A fitted model's guesses for real and hypothetical materials:

At the ML-r²SCANh level, CaTiO3 (P63mc) (remark: without LO-TO splitting) shows a highest zone-center phonon of 793 cm⁻¹.
According to ML-r²SCAN+rVV10, Ag₄K₈P₃N (P222₁, no. 17) (remark: without LO-TO splitting) has a highest zone-center phonon of 447 cm⁻¹.
According to ML-r²SCAN+rVV10, Sr₈BaSe₃S₆ (Immm, no. 71) (remark: without LO-TO splitting) has a highest zone-center phonon of 242 cm⁻¹.
According to ML-r²SCAN, Ir₄K₁₂O₁₇ (Pmm2, no. 25) (remark: without LO-TO splitting) has a highest zone-center phonon of 790 cm⁻¹.
According to ML-r²SCAN, Co₂ZrSi₂ (I4/mmm, no. 139) (remark: without LO-TO splitting) has a highest zone-center phonon of 502 cm⁻¹.
At the ML-r²SCAN level, CrGeAsO₄ (I4̄, no. 82) (remark: without LO-TO splitting) shows a highest zone-center phonon of 834 cm⁻¹.
At the ML-r²SCAN level, LaGdO₃ (Pnma, no. 62) (remark: without LO-TO splitting) shows a highest zone-center phonon of 590 cm⁻¹.
At the ML-r²SCAN level, GaSnNbO6 (I-4) (remark: without LO-TO splitting) shows a highest zone-center phonon of 793 cm⁻¹.
At the ML-r²SCAN level, Y7Zn4Co6Ru (C2/c) (remark: without LO-TO splitting) shows a highest zone-center phonon of 259 cm⁻¹.
According to ML-r²SCAN+rVV10, GeH2 (P21/m) (remark: without LO-TO splitting) has a highest zone-center phonon of 2354 cm⁻¹.
According to ML-r²SCAN, HoBa₂SbO₆ (P2₁/c, no. 14) (remark: without LO-TO splitting) has a highest zone-center phonon of 764 cm⁻¹.
According to ML-r²SCAN, CaSiTeO₆ (P6₃22, no. 182) (remark: without LO-TO splitting) has a highest zone-center phonon of 806 cm⁻¹.
According to ML-r²SCAN+U, Fe₂O₄B warwickite (P2₁/c, no. 14) (remark: without LO-TO splitting) has a highest zone-center phonon of 1385 cm⁻¹.
At the ML-r²SCAN+rVV10 level, TcLiO₂F₄ (P4̄2₁m, no. 113) (remark: without LO-TO splitting) shows a highest zone-center phonon of 1013 cm⁻¹.
At the ML-r²SCAN+rVV10 level, Zn₃CdSe₄ (P2₁, no. 4) (remark: without LO-TO splitting) shows a highest zone-center phonon of 229 cm⁻¹.
According to ML-r²SCAN+rVV10, AgTbBaS₃ (C2/m, no. 12) (remark: without LO-TO splitting) has a highest zone-center phonon of 293 cm⁻¹.